Neural-network predictions for known or invented materials (not simulated directly):

ZnAsTe3 in R-3, neutral Zn monovacancy, Zn-rich limit | ML-r2SCAN+rVV10 | formation energy E_f 1.40 eV